Surrogate-model predictions

Crystal; Theory; Remark; W_sep [J m-2]
Cmcm ScGe2(010) on P-3m1 CaZn2P2(10-11); ML-estimated r2SCAN+rVV10; this method failed a lab check: work of separation; 1.54
film of hexagonal AlB2(0001) on δ-NbN(100); ML-estimated r2SCAN+rVV10; -; 2.8
film of cubic LaMg2(100) on tetragonal InGaSb2(100) [zincblende (110)]; ML-estimated r2SCAN+rVV10; this method failed a lab check: work of separation; 1.98
film of cubic TaN(100) on hexagonal MoC(10-10); ML-estimated r2SCAN+rVV10; -; 4.55
film of hexagonal Nd(0001) on cubic Cu3Au(111); ML-estimated r2SCAN+rVV10; -; 2.59
Pt(001)/fluorite-type BaF2(111); ML-estimated r2SCAN+rVV10; this method failed a lab check: a work of adhesion's change between two substrates; 0.61
film of trigonal CaMg2As2(0001) on tetragonal GeO2(101); ML-estimated r2SCAN+rVV10; -; 1.05
film of orthorhombic perovskite NaMgF3(010) on hexagonal MgTe(11-20); ML-estimated r2SCAN+rVV10; -; 0.73
film of hexagonal Ru(0001) on cubic CoSi2(111); ML-estimated r2SCAN+rVV10; -; 4.48
film of orthorhombic CoB(001) on hexagonal Cd(0001); ML-estimated r2SCAN+rVV10; -; 2.42
film of orthorhombic IrGe(011) on tetragonal Hf5Te4(110); ML-estimated r2SCAN+rVV10; -; 1.76
NiAl(110)/rock salt-type NaCl(110); ML-estimated r2SCAN+rVV10; this method failed a lab check: a work of adhesion's change between two substrates; 0.4
Pm-3m ZrRu(100) on Im-3m W(110); ML-estimated r2SCAN+rVV10; -; 5.4
I-42d ZnGeP2(100) on Fm-3m LiBr(100); ML-estimated r2SCAN+rVV10; -; 0.35
film of rhombohedral La4Ti3O12(01-12) on rhombohedral InSe(0001); ML-estimated r2SCAN+rVV10; -; 0.35
film of cubic LaB6(111) on hexagonal Pt2Si3(0001); ML-estimated r2SCAN+rVV10; -; 1.94
La(001)/B-terminated aluminium diboride-type ScB2(11−21); ML-estimated r2SCAN+rVV10; this method has passed no lab check, and failed one on pairs that react; 3.37
CuZn(110) on BeO(11−20) (wurtzite structure); ML-estimated r2SCAN+rVV10; this method failed a lab check: a work of adhesion's change between two substrates; 0.53
film of cubic YPd3(111) on fcc Ag(110); ML-estimated r2SCAN+rVV10; -; 2.35
Pnma YCuS2(100) on F-43m CdSe(100); ML-estimated r2SCAN+rVV10; -; 0.97
film of defect chalcopyrite ZnIn2Se4(100) on PbFCl-type CaHBr(001); ML-estimated r2SCAN+rVV10; -; 0.14
film of cubic Nb3Ge(111) on rhombohedral Pt2Te3(0001); ML-estimated r2SCAN+rVV10; -; 2.26
film of β-Ta2N(10-10) on cubic ScPd3(100); ML-estimated r2SCAN+rVV10; -; 3.74
CoAl(110)/antifluorite-type Li2O(110); ML-estimated r2SCAN+rVV10; this method failed a lab check: a work of adhesion's change between two substrates; 1.3